Crystal & Functional & Remark & Threshold voltage shift [V] \\
\hline
amorphous SiO2/HfO2 with a mixed-oxide dipole layer (75% P, 25% Ca) & ML-r2SCAN meta-GGA & a learned potential made the glass; this method failed a lab check; the HfO2 is largely crystalline & -0.546 \\
amorphous SiO2/HfO2 with a mixed-oxide dipole layer (75% Th, 25% Lu) & ML-r2SCAN meta-GGA & a learned potential made the glass; this method failed a lab check; the HfO2 is largely crystalline & -0.329 \\
amorphous SiO2/HfO2 with an oxide layer of 75% Dy and 25% Eu & ML-r2SCAN meta-GGA & a learned potential made the glass; this method failed a lab check; the HfO2 is largely crystalline & -0.406 \\
amorphous SiO2/HfO2 with a mixed-oxide dipole layer (50% Sc, 50% P) & ML-r2SCAN meta-GGA & a learned potential made the glass; this method failed a lab check; the HfO2 is largely crystalline & -0.272 \\
amorphous SiO2/HfO2 with a mixed-oxide dipole layer (75% Te, 25% Y) & ML-r2SCAN meta-GGA & a learned potential made the glass; this method failed a lab check; the HfO2 is largely crystalline & -0.692 \\
amorphous SiO2/HfO2 with a mixed-oxide dipole layer (75% Sc, 25% Ge) & ML-r2SCAN meta-GGA & a learned potential made the glass; this method failed a lab check; the HfO2 is largely crystalline & -0.119 \\
amorphous SiO2/HfO2 with a mixed-oxide dipole layer (50% Sr, 50% Mg) & ML-r2SCAN meta-GGA & a learned potential made the glass; this method failed a lab check; the HfO2 is largely crystalline & -0.830 \\
amorphous SiO2/HfO2 with a mixed-oxide dipole layer (50% Tb, 50% Zr) & ML-r2SCAN meta-GGA & a learned potential made the glass; this method failed a lab check; the HfO2 is largely crystalline & -0.247 \\
amorphous SiO2/HfO2 with an oxide layer of 50% Be and 50% In & ML-r2SCAN meta-GGA & a learned potential made the glass; this method failed a lab check; the HfO2 is largely crystalline & -0.038 \\
amorphous SiO2/HfO2 with a mixed-oxide dipole layer (75% Ba, 25% Ge) & ML-r2SCAN meta-GGA & a learned potential made the glass; this method failed a lab check; the HfO2 is largely crystalline & -1.127 \\
amorphous SiO2/HfO2 with a mixed-oxide dipole layer (50% Ba, 50% B) & ML-r2SCAN meta-GGA & a learned potential made the glass; this method failed a lab check; the HfO2 is largely crystalline & -0.967 \\
amorphous SiO2/HfO2 with a mixed-oxide dipole layer (75% Y, 25% Dy) & ML-r2SCAN meta-GGA & a learned potential made the glass; this method failed a lab check; the HfO2 is largely crystalline & -0.390 \\
amorphous SiO2/HfO2 with a mixed-oxide dipole layer (50% La, 50% Ta) & ML-r2SCAN meta-GGA & a learned potential made the glass; this method failed a lab check; the HfO2 is largely crystalline & -0.363 \\
amorphous SiO2/HfO2 with a mixed-oxide dipole layer (50% Al, 50% Ta) & ML-r2SCAN meta-GGA & a learned potential made the glass; this method failed a lab check; the HfO2 is largely crystalline & 0.065 \\
amorphous SiO2/HfO2 with a mixed-oxide dipole layer (75% Nb, 25% P) & ML-r2SCAN meta-GGA & a learned potential made the glass; this method failed a lab check; the HfO2 is largely crystalline & -0.325 \\
amorphous SiO2/HfO2 with a mixed-oxide dipole layer (75% Li, 25% Nd) & ML-r2SCAN meta-GGA & a learned potential made the glass; this method failed a lab check; the HfO2 is largely crystalline & -0.797 \\
amorphous SiO2/HfO2 with a mixed-oxide dipole layer (75% Cs, 25% Eu) & ML-r2SCAN meta-GGA & a learned potential made the glass; this method failed a lab check; the HfO2 is largely crystalline & -1.865 \\
amorphous SiO2/HfO2 with a mixed-oxide dipole layer (75% Pm, 25% Tc) & ML-r2SCAN meta-GGA & a learned potential made the glass; this method failed a lab check; the HfO2 is largely crystalline & -0.453 \\
a-SiO2/a-HfO2 interface with TmO_x interlayer & ML-r2SCAN meta-GGA & a learned potential made the glass; this method failed a lab check; the HfO2 is largely crystalline & -0.244 \\
amorphous SiO2/HfO2 with a mixed-oxide dipole layer (75% La, 25% C) & ML-r2SCAN meta-GGA & a learned potential made the glass; this method failed a lab check; the HfO2 is largely crystalline & -0.615 \\
amorphous SiO2/HfO2 with a mixed-oxide dipole layer (50% Ba, 50% Lu) & ML-r2SCAN meta-GGA & a learned potential made the glass; this method failed a lab check; the HfO2 is largely crystalline & -0.869 \\
amorphous SiO2/HfO2 with a mixed-oxide dipole layer (75% Ga, 25% Y) & ML-r2SCAN meta-GGA & a learned potential made the glass; this method failed a lab check; the HfO2 is largely crystalline & -0.034 \\
a-SiO2/(La,Sc)Ox/a-HfO2 (interlayer with La:Sc = 50:50 and 3.6×10¹⁴ cations cm⁻²) & ML-r2SCAN meta-GGA & a learned potential made the glass; this method failed a lab check; the HfO2 is largely crystalline & -0.418 \\
a-SiO2/HoO_x/a-HfO2 (10.9×10¹⁴ Ho atoms/cm² in the interlayer) & ML-r2SCAN meta-GGA & a learned potential made the glass; this method failed a lab check; the HfO2 is largely crystalline & -0.340 \\
amorphous SiO2/HfO2 with a mixed-oxide dipole layer (75% Y, 25% In) & ML-r2SCAN meta-GGA & a learned potential made the glass; this method failed a lab check; the HfO2 is largely crystalline & -0.330 \\
amorphous SiO2/HfO2 with a mixed-oxide dipole layer (75% V, 25% Hg) & ML-r2SCAN meta-GGA & a learned potential made the glass; this method failed a lab check; the HfO2 is largely crystalline & -0.451 \\
amorphous SiO2/HfO2 with a mixed-oxide dipole layer (50% Lu, 50% Yb) & ML-r2SCAN meta-GGA & a learned potential made the glass; this method failed a lab check; the HfO2 is largely crystalline & -0.262 \\
amorphous SiO2/HfO2 with a mixed-oxide dipole layer (75% Eu, 25% Ce) & ML-r2SCAN meta-GGA & a learned potential made the glass; this method failed a lab check; the HfO2 is largely crystalline & -0.434 \\
amorphous SiO2/HfO2 with a mixed-oxide dipole layer (75% V, 25% Ca) & ML-r2SCAN meta-GGA & a learned potential made the glass; this method failed a lab check; the HfO2 is largely crystalline & -0.361 \\
amorphous SiO2/HfO2 with a mixed-oxide dipole layer (75% Be, 25% Ge) & ML-r2SCAN meta-GGA & a learned potential made the glass; this method failed a lab check; the HfO2 is largely crystalline & 0.133 \\
a-SiO2/(Al,Gd)Ox/a-HfO2 (interlayer with Al:Gd = 50:50 and 10.9×10¹⁴ cations cm⁻²) & ML-r2SCAN meta-GGA & a learned potential made the glass; this method failed a lab check; the HfO2 is largely crystalline & -0.207 \\
amorphous SiO2/HfO2 with a mixed-oxide dipole layer (50% Ca, 50% Ga) & ML-r2SCAN meta-GGA & a learned potential made the glass; this method failed a lab check; the HfO2 is largely crystalline & -0.456 \\